Surrogate-model predictions (not first-principles results)

[ML-HSE06 + spin-orbit coupling] junction between InSb0.0625As0.9375 and Cd0.8125Hg0.1875S, strained to InP (110): estimated Eg(InAs0.9375Sb0.0625) = 0.25 eV
[ML-r2SCAN meta-GGA] La3Al3Ga8 [No. 71]: opaque-surface solar absorptance α_sol = 33 %
[ML-r2SCAN meta-GGA] LaIr3Cu2 [No. 54]: largest local spin moment inside an integration sphere = 0.3 μ_B
[ML-r2SCAN meta-GGA] MoPd2 [No. 71]: interband ε2 at 5 eV = 7.4